Estimated by a model fitted to DFT

ML-HSE06 run on m-HfO2, phosphorus–vacancy complex (P(Hf)–V(O)) finished: binding energy of the complex for (P(Hf)-V(O))[0] formed from P(Hf)[−] + V(O)[+] (positive = bound) = 1.46 eV
ML-HSE06 run on 3C-SiC in #216, phosphorus–nitrogen complex (P(C)–N(i)) finished: binding energy of the complex for (P(C)-N(i))[0] formed from P(C)[+] + N(i)[−] (positive = bound) = 0.49 eV
surrogate HSE06 run on monoclinic Ga2O3, molybdenum–antimony complex (Mo(Ga)–Sb(Ga)) finished: binding energy of the complex for (Mo(Ga)-Sb(Ga))[2+] formed from Mo(Ga)[0] + Sb(Ga)[2+] (positive = bound) = 0.05 eV
estimated HSE06 run on hexagonal GaN, magnesium–tantalum complex (Mg(Ga)–Ta(Ga)) finished: binding energy of the complex for neutral defects (positive = bound) = 3.47 eV
ML-HSE06 run on diamond cubic Si in Fd-3m, Sr on Si's site next to Te on Si's site finished: binding energy of the complex for Fermi level at the valence band maximum (positive = bound) = 0.8 eV
ML-predicted HSE06 run on InGaZnO4 in #10, gallium–indium divacancy (V(Ga)–V(In)), an ordered alloy finished: binding energy of the complex for (V(Ga)-V(In))[0] formed from V(Ga)[0] + V(In)[0] (positive = bound) = 1.03 eV
ML-HSE06 run on corundum (Al2O3), phosphorus–hydrogen complex (P(Al)–H(i)) finished: binding energy of the complex for (P(Al)-H(i))[3−] formed from P(Al)[2−] + H(i)[−] (positive = bound) = 1.25 eV
estimated HSE06 run on anatase TiO2, arsenic–bromine complex (As(O)–Br(O)) finished: binding energy of the complex for (As(O)-Br(O))[4+] formed from As(O)[3+] + Br(O)[+] (positive = bound) = 0.08 eV
surrogate HSE06 run on monoclinic ZrO2 in #14, chlorine–nitrogen complex (Cl(i)–N(i)) finished: binding energy of the complex for neutral defects (positive = bound) = 1.07 eV
estimated HSE06 run on β-Si3N4 in #176, antimony–hydrogen complex (Sb(Si)–H(i)) finished: binding energy of the complex for (Sb(Si)-H(i))[2−] formed from Sb(Si)[−] + H(i)[−] (positive = bound) = 0.31 eV
ML-predicted HSE06 run on zincite (ZnO), scandium–chlorine complex (Sc(Zn)–Cl(i)) finished: binding energy of the complex for neutral defects (positive = bound) = -0.41 eV
ML-estimated HSE06 run on diamond (C), boron–beryllium complex (B(C)–Be(i)) finished: binding energy of the complex for (B(C)-Be(i))[+] formed from B(C)[−] + Be(i)[+] + h⁺ (positive = bound) = 1.59 eV
estimated HSE06 run on 2H-AlN, scandium–tin complex (Sc(Al)–Sn(Al)) finished: binding energy of the complex for neutral defects (positive = bound) = 0.22 eV
ML-predicted HSE06 run on ZB GaAs, potassium–hydrogen complex (K(Ga)–H(i)) finished: binding energy of the complex for Fermi level at the valence band maximum (positive = bound) = 0.87 eV